Learned estimates of DFT results.

When YRhTe in F-43m is calculated with ML-r2SCAN+rVV10, the compression modulus is 110 GPa.

When SrPb7Zr4Ti4O24 in Fmm2 is calculated with ML-r²SCAN, the compression modulus is 111 GPa.

When Sc3Ti4MoN8 in Pm is calculated with ML-GGA-PBEsol, the compression modulus is 271 GPa.

When potassium sodium gallium fluoride (K2NaGaF6) in Fm-3m, No. 225 is calculated with ML-r²SCAN, the compression modulus is 52 GPa.

When BaZn2CdAg8S8 in Fdd2, No. 43 is calculated with ML-r²SCAN, the compression modulus is 61 GPa.

When lutetium nickel cobalt arsenide (LuNi3CoAs12) in R-3, No. 148 is calculated with ML-r²SCAN, the compression modulus is 118 GPa.

When BaSrZn8Hg2Te12 in P212121 is calculated with ML-r2SCAN+rVV10, the compression modulus is 42.4 GPa.

When Cu2ZrTe2S in Cmc21 is calculated with ML-r²SCAN, the compression modulus is 50.3 GPa.

We ran ML-r²SCAN on yttrium zirconium cobalt carbide (Y3Zr3Co2C) in Cmm2, No. 35 and found that its compression modulus is 83 GPa.

We ran ML-r²SCAN on platinum yttrium fluoride (PtY7F24) in Cmce, No. 64 and found that its compression modulus is 105 GPa.

When ScIrAl2 intermetallic in R3m, No. 160 is calculated with ML-r²SCAN, the compression modulus is 132 GPa.

We ran ML-r²SCAN on barium silver silicide (BaAg3Si) in P6mm, No. 183 and found that its compression modulus is 60 GPa.

When mercury beryllium telluride (HgBe7Te8) in F-43m, No. 216 is calculated with ML-r2SCAN+rVV10, the compression modulus is 59 GPa.

When tantalum gold carbide (Ta3AuC) in Cmcm, No. 63 is calculated with ML-r²SCAN, the compression modulus is 239 GPa.

When Ba3PbSe4 in Pmmm is calculated with ML-r2SCAN+rVV10, the compression modulus is 43.8 GPa.

When Ti5V3Ni6 intermetallic in P31m, No. 157 is calculated with ML-r²SCAN, the compression modulus is 170 GPa.